Approximate values from a learned model for materials that may not exist (not calculations):

formula, space group, method, remark, result
A15 W(111) on a Na2S5(011) substrate, -, ML-r2SCAN+rVV10, this method failed a lab check, work of separation 4.14 J/m²
Al2YSb3, No. 9, ML-r2SCANh, -, static permittivity 15.7